Neither calculated nor measured, every value below is a machine-learned model's estimate of what the named method would find. Some random noise has been added.

According to surrogate r2SCAN+rVV10, the relaxed work of separation (impurity left on the energetically preferred surface) for an overlayer of Cd(0001) on CaO(110) (rock salt structure) with 12.4 Si atoms per square nanometre at the buried interface (remark: this method failed a lab check: a work of adhesion's change between two substrates) equals 1.0 J/m².
Based on surrogate HSE06, the binding energy (drop in energy from two distant neutral defects to one neutral pair) for the nearest-neighbour configuration of substitutional Br on the Ge site and a vacancy left by a missing Ge atom in SiGe, ordered as zinc blende (the real alloy is random) is estimated at 3.1 eV.
The surrogate HSE06 number for the neutral complex binding energy of one Zr atom in place of a host Hf atom adjacent to a single F atom replacing O in monoclinic HfO2 is about 0.8 eV.
Estimated interfacial dopant segregation energy for the NiSi (MnP type)/Ge(111) heterointerface hosting an extra C atom between lattice sites (remark: an idealized interface) (surrogate r2SCAN): about -1.51 eV.
According to surrogate HSE06, the defect-pair binding energy (all species neutral, positive for attraction) for a complex of the In monovacancy and the Cu_In substitutional defect at nearest-neighbour separation in In2O3 (Ia-3) equals about 0.8 eV.
Applied to a layer of Pd(001) on a substrate of rutile-type TiO2(110) with H at 0.14 monolayer coverage sandwiched between them (remark: this method failed a lab check: a work of adhesion's change between two substrates), surrogate r2SCAN+rVV10 gives the relaxed film-substrate work of separation as 1.08 J/m².
Evaluating the pair binding energy (energy of the isolated neutral defects minus that of the neutral pair) for an extra Co atom between lattice sites directly beside substitutional Pt on the Si site in SiGe with surrogate HSE06 gives 1.7 eV.
With exchange and correlation described by surrogate HSE06, the pair binding energy (energy of the isolated neutral defects minus that of the neutral pair) for the Ta_W substitutional defect immediately neighbouring the Hf_i defect in bulk 2H-WS2 is about 1.5 eV.
The value we adopt for the surrogate r2SCAN+rVV10 work of separation (relaxed separated slabs minus the joined interface, per unit area, with the impurity on its preferred side) of the interface between Cu(001) and rhombohedral oxyfluoride-type YOF(0001) containing S at a coverage of 2/3 ML (remark: this method failed a lab check: a work of adhesion's change between two substrates) is 0.62 J/m2.
Estimated trap binding energy (last interstitial only, all species neutral, positive if trapped) for an extra O atom between lattice sites held at a single C4V defect in silicon (surrogate HSE06): 0.0 eV.
Estimated neutral complex binding energy for a defect pair in zircon, ZrSiO4 with a single Sc interstitial next to vanadium at an interstitial site (surrogate HSE06): -0.4 eV.
